Predictions of a model fitted to DFT for possibly hypothetical materials (not simulated directly).

With ML-r2SCAN meta-GGA, we obtain for RaTeO₄ (Pbcn, #60) an ω_max of 766 cm-1.
Calculations on SnTa₄Mn₅ (P4/mmm, #123) with ML-r2SCAN meta-GGA yield a bulk modulus divided by modulus of rigidity of 1.98.
Calculations on As2SnBi2 (P21/m) with ML-r2SCAN meta-GGA yield a reflectance at a wavelength of 633 nm of 70.9 %.
With ML-r2SCAN meta-GGA, we obtain for RbCu(SeO₄)(OH) (P2₁/m, #11) a predicted minimum direct energy gap of 1.48 eV.
Calculations on ZrSn₂B₄O₁₂ (P6₃mc, #186) (temperature: 300 K) with ML-r2SCAN meta-GGA yield a median lifetime of the phonons responsible for heat conduction of 15.0 ps.
Calculations on NaMnO4 (Cmcm) (at 300 K) with ML-r2SCAN meta-GGA yield a median lifetime of the phonons responsible for heat conduction of 2.32 ps.
Calculations on Ca₃Y₂Ga₄Ni₂PPt₉ (Amm2, #38) with ML-r2SCAN meta-GGA yield a Fermi-level density of states of 0.396 per eV per atom.
Calculations on SrYGe₂ (Pnma, #62) with ML-r2SCAN meta-GGA yield a C_abs/V of a small sphere in water (700–1350 nm) of 6.58 μm²/μm³.
Calculations on La₃ScB₂₄ (P4/mmm, #123) with ML-r2SCAN meta-GGA yield a lowest plasmon energy of 2.4 eV.
Calculations on HgV₂O₂F₈ (C2/m, #12) with ML-HSE06 hybrid DFT yield a refr. index of 1.620.
Calculations on FeSeS3 (P-1) with ML-r2SCAN meta-GGA yield an energy span of the magnon dispersion of 142 meV.
Calculations on MgMn₂Br₆ (C2/m, #12) with ML-r²SCAN+U+rVV10 yield a crystallographic density Dx of 4.19 g/cm^3.
Calculations on Sr₉Ca₃Ta₂Si₄Se₂₄ (P3̄, #147) with ML-r2SCAN meta-GGA yield an elastic stiffness constant C13 of 29 GPa.
Calculations on Sr₂MnZrO₆ (Fm3̄m, #225) with ML-r²SCAN+U yield a predicted rate of change of the minimum vertical gap with the natural logarithm of volume of -7.75 eV.
With ML-r2SCAN meta-GGA, we obtain for Si4Co2Zn3 (C2/m) an ωp,min of 2.50 eV.
Calculations on Mg2Mo3O8 (C2/c) with ML-r2SCAN meta-GGA yield an electron Fröhlich parameter αe of 3.36.